Estimated by a model fitted to DFT

crystal & functional & remark & work of separation [J/m²] \\
\hline
Nb5Ge3(110) (I4/mcm) with a TaO2(100) (P42/mnm) overlayer & ML-estimated r²SCAN+rVV10 & - & 2.26 \\
BN(0001) (P63/mmc) with a BaMg2P2(0001) (P-3m1) overlayer & ML-estimated r²SCAN+rVV10 & - & 0.3 \\
Ir(001)/diamond-type C(001) interface & ML-estimated r²SCAN+rVV10 & this method failed its lab check & 4.08 \\
BaS3(101) (P-421m) with a K2PdCl4(100) (P4/mmm) overlayer & ML-estimated r²SCAN+rVV10 & - & 0.46 \\
R-3m Bi4Se3(0001) on P63/mmc Nb2AlC(0001) & ML-estimated r²SCAN+rVV10 & - & 2.96 \\
K2PtS2(011) (Immm) with a PdSi(011) (Pnma) overlayer & ML-estimated r²SCAN+rVV10 & this method failed a lab check: work of separation & 0.96 \\
F-43m NiMnSb(100) on P-3m1 CaMg2Bi2(0001) & ML-estimated r²SCAN+rVV10 & this method failed a lab check: work of separation & 1.75 \\
P3112 V6C5(0001) on P6/mmm ThIr5(10-10) & ML-estimated r²SCAN+rVV10 & - & 4.78 \\
SrMg2N2(0001) (P-3m1) with a Nb3Te(111) (Pm-3n) overlayer & ML-estimated r²SCAN+rVV10 & this method failed a lab check: work of separation & 2.5 \\
P6/mmm ThNi2(10-10) on P21/c Pt5Se4(001) & ML-estimated r²SCAN+rVV10 & - & 2.71 \\
Ag2GeS3(100) (Cmc21) with a CaCrO4(101) (I41/amd) overlayer & ML-estimated r²SCAN+rVV10 & - & 0.33 \\
ScSi(010) (Cmcm) with a ZrW2(100) (Fd-3m) overlayer & ML-estimated r²SCAN+rVV10 & - & 3.78 \\